{"compound": "MgGa2SnN4", "space_group": "P-421c", "method": "ML-r²SCAN", "shear modulus [GPa]": 85}
{"compound": "VMg2LaN4", "space_group": "Pmn2_1", "method": "ML-r²SCAN", "shear modulus [GPa]": 45.1}